Machine-learning estimates, not calculations

monoclinic HfO2 in P21/c, B on Hf's site next to interstitial O by surrogate HSE06 => binding energy (positive means attraction) for (B_{Hf}–Oᵢ)′ from B_{Hf}′ + Oᵢ× 0.8 eV
alpha-GaN, vanadium interstitial next to a Zr-on-Ga substitution by estimated HSE06 => binding energy (positive means attraction) for (Zr_{Ga}–vanadiumᵢ)••• from Zr_{Ga}• + vanadiumᵢ•• -0.74 eV
diamond cubic Si, Au–Ag defect pair (Au_{Si}–Ag_{Si}) by ML-predicted HSE06 => binding energy (positive means attraction) for Fermi energy at the conduction band edge 1.43 eV
3C-SiC in F-43m, S on C's site next to Ti on C's site by ML-estimated HSE06 => binding energy (positive means attraction) for (S_{C}–Ti_{C})•• from S_{C}•• + Ti_{C}× 0.14 eV
alpha-Al₂O₃, O–Fe defect pair (Oᵢ–Fe_{Al}) by ML-HSE06 => binding energy (positive means attraction) for Fermi energy at the valence band edge -0.64 eV